crystal	functional	remark	electron barrier [eV]
cubic NiSi2 (111) deposited on cubic SiGe (110)	ML-r2SCAN+rVV10 with HSE06 band edges	this method failed a lab check	0.76
hexagonal Ti2AlN (0001) deposited on rhombohedral Bi2Te3 (0001)	ML-r2SCAN+rVV10 with HSE06 band edges	this method failed a lab check	-0.68
Fm-3m Ag(111) on I41/a SrMoO4(001)	ML-r2SCAN+rVV10 with HSE06 band edges	this method failed a lab check	0.82
cubic NbRh3 (100) deposited on orthorhombic CdP2 (100)	ML-r2SCAN+rVV10 with HSE06 band edges	this method failed a lab check	0.96
C2/m Ni3Sn4(100) on Ia-3 Y2O3(110)	ML-r2SCAN+rVV10 with HSE06 band edges	this method failed a lab check	2.03
cubic V3Si (100) deposited on cubic BeS (110)	ML-r2SCAN+rVV10 with HSE06 band edges	this method failed a lab check	1.40
cubic FeNi3 (100) deposited on orthorhombic Bi2TeO6 (110)	ML-r2SCAN+rVV10 with HSE06 band edges	this method failed a lab check	0.15
I4/mcm Mo2B(211) on P63/m Si3N4(10-10)	ML-r2SCAN+rVV10 with HSE06 band edges	this method failed a lab check	3.42
hexagonal ThIr5 (0001) deposited on cubic Si (111), fit 2	ML-r2SCAN+rVV10 with HSE06 band edges	this method failed a lab check	0.58
cubic ZrC (100) deposited on monoclinic LiTa3O8 (010)	ML-r2SCAN+rVV10 with HSE06 band edges	this method failed a lab check	0.92
P6/mmm YSi2(10-10) on Pna21 ZnGeN2(010)	ML-r2SCAN+rVV10 with HSE06 band edges	this method failed a lab check	0.95
I4/m Nb5Se4(100) on I-42d CuInTe2(103)	ML-r2SCAN+rVV10 with HSE06 band edges	this method failed a lab check	0.42